Machine-learning estimates, not calculations

With ML-predicted HSE06, we obtain for a single Zr atom replacing C immediately neighbouring a single Si vacancy in 3C-SiC (remark: shallow levels aren't counted) a E(+2/+1) − E_VBM of 0.8 eV.

Calculations on the nearest-neighbour configuration of the W-on-Hf substitution and an extra Cu atom between lattice sites in m-HfO2 with ML-predicted HSE06 yield a binding energy in the neutral charge state of 0.96 eV.

With ML-HSE06, we obtain for a single In atom replacing Al as a nearest neighbour of Fe occupying one Al site in α-Al2O3 (remark: shallow levels aren't counted) a transition level above valence band (+2/+1) of 0.5 eV.

With estimated HSE06, we obtain for As on Al's site next to Ge on Al's site in wurtzite AlN [P63mc] (remark: shallow levels aren't counted) a transition level for -1/-3 relative to the VBM of 5.32 eV.